Machine-learning estimates, not calculations

Crystal, Space group, Case, Method, Hopping barrier for long-range diffusion [eV]
HfO2, Pca21, "vacancy-mediated Cu_Hf (V_Hf partner) [-6], polar orthorhombic", surrogate HSE06, 2.38